Estimates, from a fitted model

# ML-estimated volume per atom [Å³]
TaSbC2F6O2 | 16.80
Ti3H5Br | 10.01
CuSb2 | 22.9
Zr3Re2 | 19.44
BaDy2Si3O10 (P21/m) | 13.59
NaCeP4S12 | 24.5
LaInTe2 | 32.1
Ba2RhHfO6 | 13.76
Al3MnB4O12 | 8.82
LiEuV4O12 | 13.10
As2Gd2K2O9 | 15.34
LaNi | 22.9
Al2CuS4 (No. 122) | 18.77
ZrHg3Te2Cl6 | 28.9
NaPHClO3 | 14.27
Co3Li10BrO9 | 10.37
Mg5Sb3 | 26.2
SmNb0.1Ta0.9O4 | 12.85
SiV2O6 | 10.83
Ba5Ru5I3 | 32.0
NaGdCdTe3 | 31.8
Mo6CCl15 | 23.4
Bi3S2NO11 | 13.83
ScC4BrO10 | 16.41
As3K5Na2Se9 | 30.0
BeH8Cl2O4 | 10.71
SrLaTe3Au | 31.4
Cs2SiAs4H2O14 (No. 2) | 14.62
GaH8B5N2Cl3 | 13.03
Lu7Cl2Pd2 | 24.3
Sr14Sn5O24 | 15.17
TiP2H2O6 | 12.10